Calculated results with some random noise added

approximate DFT-r2SCAN gives interstitial calcium (Ca_i) diffusion in θ-aluminum oxide (+2 charge state) a migration barrier (along [0 1 0]) of 0.68 eV. approximate DFT-r2SCAN gives interstitial beryllium (Be_i) diffusion in indium phosphide (+2 charge state) a migration barrier (in all three dimensions) of 1.14 eV.